Properties predicted by machine learning (not first-principles results)

BaGdCuTe3 (space group Cmcm) by ML-r2SCAN+rVV10 and PBEsol -> electronic permittivity 10
AuB3Se6 (space group C2/c) by ML-r2SCAN -> electronic permittivity by r2SCAN 10
Ca2CrNbO7 (space group Cm) by ML-r2SCAN+U and HSE06 -> electronic permittivity 3.7
MgPo(BO3)2 (space group P-1) by ML-r2SCAN -> electronic permittivity by r2SCAN 3.9
Ba3ZnTiWO9 (space group P63mc) by ML-r2SCANh -> electronic permittivity 4.2
V2SiO4 (space group Pnma) by ML-HSE06 -> electronic permittivity 3.7
RaZn2F6 (space group P-31m) by ML-HSE06 -> electronic permittivity 2.2
Sr3B2N4 (space group Pnna) by ML-r2SCAN -> electronic permittivity by r2SCAN 4.0
Tl2S3 (space group Cmc21) by ML-r2SCAN and r2SCAN+rVV10 -> electronic permittivity 9
Ra2CaB2S6 (space group C2/m) by ML-HSE06, on the structure from r2SCAN+rVV10 -> electronic permittivity in HSE06 4.4
NaGaS2 (space group C2/c) by ML-HSE06 -> electronic permittivity 4.3
InSiO3 (space group P-31m) by ML-r2SCAN -> electronic permittivity 3.5
HfZr3Sn8O16 (space group Pm) by ML-HSE06 -> electronic permittivity 5.5
Co2SiGeIr4S9 (space group C2) by ML-r2SCAN and r2SCAN+rVV10 -> electronic permittivity 15
Sr2MgWO6 (space group R3) by ML-HSE06 -> electronic permittivity 3.8
KRbP2O6 (space group P21/c) by ML-r2SCAN -> electronic permittivity by r2SCAN 2.2
SrPdP2O7 (space group Cm) by ML-HSE06 -> electronic permittivity 2.9
CaSO3 (space group P21/m) by ML-HSE06 -> electronic permittivity 3.0
K6Na9As5S20 (space group C2/c) by ML-r2SCAN -> electronic permittivity by r2SCAN 3.7
Pr7Nb8VO32 (space group Imm2) by ML-r2SCAN -> electronic permittivity by r2SCAN 5.1
KSmP2S7 (space group P21/c) by ML-HSE06 -> electronic permittivity 4.4
Sn2ZrO6 (space group P42/nmc) by ML-HSE06 -> electronic permittivity 4.1
C12H10N4O3 (space group P-1) by ML-HSE06 -> electronic permittivity 3.1
Rh2I3Br (space group Pmmn) by ML-HSE06 -> electronic permittivity 6.9